Estimates, from a fitted model

Columns: ML-estimated bulk modulus K [gigapascals]; ML-estimated shear modulus [GPa]; ML-estimated T_m [kelvin]
Ca₀.₂₅Zn₀.₇₅O₂: 124, 45.3, 1244
MnSbTe₂: 26.0, 17.8, 1023
SiTi₃: 127, 70, 1998
SnBMo: 167, 100, 1741
Al₀.₀₄Fe₀.₉₆O₂H: 134, 65, 1197
Mg(BrO₃)₂: 21.3, 17.0, 599
Mn11Ge19: 91, 56, 1023
CaReH9: 29.4, 20.7, 669
Si₀.₃₃Ge₀.₆₇: 82, 57, 1232
Cu₃Al₂(SiO₄)₃: 165, 88, 1720
In₂Te₂Se: 26.8, 12.6, 1015
TmH₁₂As₃: 14.3, 10.4, 392
GdCl₃B₀.₄₂₂₄P₀.₀₁₇₆: 33.6, 14.1, 953
Li2C3O7: 31.8, 20.8, 615
Sb₄MoO₁₃: 109, 76, 1337
Mn₀.₁₄₇₉Zn₀.₃₄₅₁Sc₂.₄₇₃O₄: 178, 76, 2186
HoAu₅: 130, 36.4, 1498
Sr3MgTe5Cd: 36.8, 19.9, 1391
Be₀.₉Cd₀.₁O: 178, 102, 1859
Y₂AlV₂: 83, 36.4, 1421
H₀.₆Cl₁.₄: 6.1, 3.36, 173
Dy₂Ir₂S₇: 113, 53, 1744
Cs₃AgO: 14.1, 6.1, 668
LaZn0.8Ni0.2SbO: 69, 32.1, 1551
Bi₂Pb₂O₇: 133, 55, 1281
ZrB₁.₉H₀.₁: 233, 225, 3334
TeCl4Te3: 15.5, 7.9, 447
InRuO₃: 200, 69, 1657
Rb₃Gd₂Br₉ (space group #167): 16.0, 7.5, 951
Ta₀.₀₆W₀.₉₄B: 364, 216, 2986
Pt₀.₉₅Ir₀.₀₅: 289, 64, 1917
Te4W2O: 37.7, 18.4, 1111